Estimates for ideal, clean interfaces

We ran estimated r2SCAN+rVV10 on the tetragonal ZrSiS(001)/tetragonal W5Si3(100) interface and found that its work of separation per unit area is 1.41 J m-2.